Output of a DFT surrogate for known or invented materials.

We ran ML-DFT (r2SCAN) on Ba₃Sn₂GeO₉ in No. 147 and found that its average linear thermal expansion coefficient at 300 K is 10.0 ppm/°C.

When HfTa₂B₂ in No. 71 is calculated with ML-r²SCAN, quasi-harmonic to first order, the mean linear thermal expansion coefficient at 300 K from r2SCAN is 5.3 ppm/°C.

When Zr₅Sc₁₅Pb₁₆ in No. 88 is calculated with ML-r²SCAN, quasi-harmonic to first order, the mean linear thermal expansion coefficient at 300 K from r2SCAN is 11.5 ppm/°C.

When ordered Mg₀.₂₅Hg₀.₇₅S in No. 121 is calculated with ML-DFT (r2SCAN), the average linear thermal expansion coefficient at 300 K is 4.4 ppm/°C.

When RbEu₄F₁₀ in No. 139 is calculated with ML-r²SCAN, quasi-harmonic to first order, the mean linear thermal expansion coefficient at 300 K from r2SCAN is 18.7 ppm/°C.

We ran ML-DFT (r2SCAN) on ZnBe₅N₄ in No. 59 and found that its average linear thermal expansion coefficient at 300 K is 8.7 ppm/°C.

We ran ML-r²SCAN, quasi-harmonic to first order on BiPtTe in No. 11 and found that its mean linear thermal expansion coefficient at 300 K from r2SCAN is 12.1 ppm/°C.

When SrFe₂O₄ in No. 59 is calculated with ML-r²SCAN+U, the average linear thermal expansion coefficient at 300 K is 9.9 ppm/°C.